Estimated by a model fitted to DFT

cubic indium(III) oxide, complex formed by Al replacing In and an interstitial Co atom
functional: ML-estimated HSE06 hybrid DFT
remark: shallow levels aren't counted
transition level below conduction band (+2/+1): 0.54 eV

rutile titania, complex formed by Fe replacing Ti and W replacing Ti
functional: surrogate HSE06 hybrid DFT
remark: shallow levels aren't counted
transition level below conduction band (+1/0): 0.7 eV

4H-silicon carbide, complex formed by F replacing C and Pd replacing C
functional: surrogate HSE06 hybrid DFT
remark: shallow levels aren't counted
transition level below conduction band (+1/0): 1.42 eV

theta-aluminum oxide, complex formed by Ag replacing Al and an interstitial Be atom
functional: surrogate HSE06 hybrid DFT
remark: shallow levels aren't counted
transition level below conduction band (+1/0): 5.48 eV

quartz (silicon dioxide) (space group P3_221), complex formed by F replacing O and an interstitial Cu atom
functional: estimated HSE06 hybrid DFT
remark: shallow levels aren't counted
transition level below conduction band (+3/+2): 7.17 eV

beta-Ga2O3 (space group C2/m), Ca on Ga's site next to La on Ga's site
functional: ML-estimated HSE06 hybrid DFT
remark: shallow levels aren't counted
transition level below conduction band (0/-1): 3.15 eV

HfO2 (space group Pca21), Mo on Hf's site next to interstitial O
functional: ML-HSE06 hybrid DFT
remark: shallow levels aren't counted
transition level below conduction band (-6/-8): 0.13 eV

baddeleyite (zirconium dioxide), complex formed by C replacing Zr and W replacing Zr
functional: estimated HSE06 hybrid DFT
remark: shallow levels aren't counted
transition level below conduction band (-2/-4): 0.54 eV

tetragonal SrTiO3 (space group I4/mcm), Ag on Ti's site next to Ta on Ti's site
functional: ML-estimated HSE06 hybrid DFT
remark: shallow levels aren't counted
transition level below conduction band (+2/+1): 3.01 eV

wurtzite GaN (space group P63mc), Re on Ga's site next to Si on Ga's site
functional: ML-estimated HSE06 hybrid DFT
remark: shallow levels aren't counted
transition level below conduction band (+3/+2): 2.1 eV

β-Si3N4 (space group P63/m), C on N's site next to Ga on Si's site
functional: ML-HSE06 hybrid DFT
remark: shallow levels aren't counted
transition level below conduction band (0/-1): 3.72 eV